Compound, Symmetry, System, Method, Result
Ag3NbSe4, P-43m, -, ML-r²SCAN+rVV10 and r²SCAN, maximum energy harvesting figure of merit 0.1 GPa
LaTa4Mo5, P4/mmm, -, ML-r²SCAN, intensity reflection coefficient at 633 nm 58 %
Cs2CeAcSe4, P1, -, ML-r²SCAN+rVV10 shifted to the HSE06 gap, "linear absorption coefficient (direct transitions, 589 nm) 0 per μm"
Li4PH, I41/a, calculated at 300 K, ML-r²SCAN, c-axis phonon thermal conductivity kph 3.5 W/mK
KAgTeS3, P21/c, -, ML-r²SCAN+rVV10 shifted to the HSE06 gap, n(589 nm) 2.7
Ca3BiO3Cl3, Pnma, -, ML-r²SCAN, max. phonon frequency 625 1/cm
"In0.1875Al0.1875Ga0.625As0.5Sb0.5/In0.5625Ga0.4375P0.375Sb0.625 interface, strained to GaSb (001)", -, -, ML-HSE06 + spin-orbit coupling, predicted band gap of the first layer 0.53 eV
film of WN(0001) [P-6m2] on BiF3(101) [Pnma], -, -, ML-r²SCAN+rVV10, interface dipole potential step ΔV 0.3 eV
Rb2Ca(SeO3)2, R-3m, -, ML-r²SCAN, ⟨ħω_LO⟩ 37 meV
Pt6MgGa8, Pm, -, ML-r²SCAN, intensity reflection coefficient at 550 nm 49 %
SrAu6Ge4, I-42m, -, ML-r²SCAN, interband imaginary permittivity ε″ at 5 eV 5.6
NbScCr2P6, R3, -, ML-r²SCAN, spin polarization P of the electric current -13 %